Predictions of a model fitted to DFT for materials that may not exist (not first-principles results).

[ML-r²SCAN] CsCu3S2 (space group C2/m, No. 12): electronic permittivity by r2SCAN = 7.0
[ML-r²SCAN] Ba2LaCu2TaO8 (space group P4/mmm, No. 123): electronic permittivity = 5.9
[ML-r2SCAN and r2SCAN+rVV10] NaMg2(SF3)2(FH)·H2F (space group P-1, No. 2): electronic permittivity = 2.2
[ML-HSE] NaAl2I5O13 (space group P63, No. 173): electronic permittivity = 3.5
[ML-HSE] HoAg6P6Pb6O22F7 (space group P-1, No. 2): electronic permittivity = 3.4
[ML-HSE] MnInAlF6 (space group P312, No. 149): electronic permittivity = 2.3
[ML-HSE] Li3AsF6 (space group Pna21, No. 33): electronic permittivity = 2.2
[ML-HSE] Cs3Sb2Cl9 (space group P-3m1): electronic permittivity = 3.4
[ML-r2SCAN+U and HSE06] CaCo2F6 (space group P-31m, No. 162): electronic permittivity = 2.2
[ML-r²SCAN] Pb3(SeO3)2I2 (space group C2/c, No. 15): electronic permittivity = 4.9
[ML-HSE06, on the structure from r2SCAN] Zn3Cd3Ni2O8 (space group C2/c, No. 15): electronic permittivity = 4.7
[ML-HSE] MgGeN2 (magnesium germanium nitride) (space group P21, No. 4): electronic permittivity = 4.5
[ML-r²SCAN] SrSe (strontium monoselenide) (space group Pnnm, No. 58): electronic permittivity by r2SCAN = 4.8
[ML-HSE] Sr2NiZr2O7 (space group P-421m, No. 113): electronic permittivity = 4.0
[ML-r2SCAN0] PtB2O4 (space group I-42d, No. 122): electronic permittivity = 3.7
[ML-r2SCAN+rVV10 and HSE06] C12H8F3N3O (space group P-1, No. 2): electronic permittivity = 2.9
[ML-r²SCAN] KCaAs (space group P4/nmm, No. 129): electronic permittivity by r2SCAN = 5.2
[ML-r2SCAN+U and HSE06] Fr8Cs3RbGa4F24 (space group P-1, No. 2): electronic permittivity = 2.3
[ML-r²SCAN] Sr5PbO6 (space group C2/m, No. 12): electronic permittivity = 4.1
[ML-r²SCAN] Na2NiSe2 (space group Cmc21, No. 36): electronic permittivity by r2SCAN = 6.5
[ML-HSE] Rb4K2Fe2O5 (space group C2/m, No. 12): electronic permittivity = 3.0
[ML-r2SCAN and r2SCAN+rVV10] SrZnS2 (space group Pnma, No. 62): electronic permittivity = 5.0
[ML-r²SCAN] Ca2GeO4 (dicalcium germanate) (space group Pbam, No. 55): electronic permittivity by r2SCAN = 3.7
[ML-r2SCAN+U and HSE06] LiFeRu2O6 (space group C2/c): electronic permittivity = 7.7